## trigonal LaGaTeO6 (P312, trigonal)
ML-r2SCAN results
hole mass: 4.9 m_e

## Na2BiSbSe4 (P21/c)
ML-r2SCAN results
hole mass: 0.83 m_e

## triclinic K4Li2IF5 (P-1, triclinic)
ML-r2SCAN+rVV10 results
hole mass: 4.2 m_e

## cubic TaNiAl (F-43m, cubic)
ML-r2SCAN results
hole mass: 0.79 m_e

## Ce21Lu3In8Te48 (P21212)
ML-r2SCAN results
hole mass: 9.2 m_e

## BaAcAgSe3 (Cmcm)
ML-r2SCAN+rVV10 results
hole mass: 1.02 m_e

## monoclinic Sc2In2FeBiO9 (P2/c, monoclinic)
ML-r2SCAN results
hole mass: 4.2 m_e

## monoclinic Mg3SeI2Br2O14 (C2/c, monoclinic)
ML-r2SCAN+rVV10 results
hole mass: 6.4 m_e

## monoclinic Cd2Hg2S3Se (C2, monoclinic)
ML-r2SCAN+rVV10, averaged at 300 K results
mean hole mass: 0.76 mₑ

## trigonal RbCdInBr6 (P312, trigonal)
ML-r2SCAN+rVV10 results
hole mass: 7.0 m_e

## monoclinic SrCoTe2O8 (C2/m, monoclinic)
ML-r2SCAN+U results
hole mass: 9.4 m_e

## monoclinic LiScGe2O6 (P2_1/c, monoclinic)
ML-r2SCAN results
hole mass: 5.2 m_e

## monoclinic BeNi3(P2O7)2 (P2_1, monoclinic)
ML-r2SCAN+U results
hole mass: 15.7 m_e

## Al2HfO5 (Cmcm)
ML-r2SCAN results
hole mass: 1.59 m_e

## rhombohedral Mg2ZnO3 (R3m, rhombohedral)
ML-r2SCAN results
hole mass: 2.61 m_e

## Cr2Sb2O11 (R32)
ML-r2SCAN+U results
hole mass: 8.1 m_e

## tetragonal Bi2ZnPdO6 (P4/n, tetragonal)
ML-r2SCAN results
hole mass: 2.26 m_e

## tetragonal Li2SnH6 (P4_2/mnm, tetragonal)
ML-r2SCAN results
hole mass: 0.77 m_e

## tetragonal NdHO (P4/nmm, tetragonal)
ML-r2SCAN results
hole mass: 0.80 m_e

## SrCaSe2 (P63/mmc)
ML-HSE06 with spin-orbit coupling where it matters, averaged at 300 K, over all directions results
mean hole mass in HSE06: 0.67 mₑ

## monoclinic Ba2Pt3O8 (C2/m, monoclinic)
ML-r2SCAN results
hole mass: 2.60 m_e

## rhombohedral Zn3Sc2N4 (R-3m, rhombohedral)
ML-r2SCAN results
hole mass: 0.63 m_e

## trigonal RbMgScCl6 (P-31c, trigonal)
ML-r2SCAN+rVV10 results
hole mass: 8.2 m_e

## P4Se10 (P-1)
ML-r2SCAN+rVV10 results
hole mass: 2.00 m_e

## C13H11NO4 (P-1)
ML-r2SCAN+rVV10 results
hole mass: 8.5 m_e

## trigonal Sr4Zr3TiO12 (P31m, trigonal)
ML-r2SCAN+rVV10 results
hole mass: 2.68 m_e

## triclinic C16H15FO2S (P-1, triclinic)
ML-r2SCAN+rVV10 results
hole mass: 10.5 m_e

## monoclinic ZrTi3Si5Pb2Se6O16 (P2_1, monoclinic)
ML-r2SCAN results
hole mass: 1.85 m_e

## rhombohedral CsRb3TaCrS6 (R3m, rhombohedral)
ML-r2SCAN+rVV10 results
hole mass: 4.5 m_e

## orthorhombic Be2AlO2N (Cmc2_1, orthorhombic)
ML-r2SCAN results
hole mass: 1.93 m_e

## RbSbSe3 (P21)
ML-r2SCAN+rVV10 results
hole mass: 1.14 m_e

## tetragonal MgOsH8 (I-4, tetragonal)
ML-r2SCAN results
hole mass: 3.3 m_e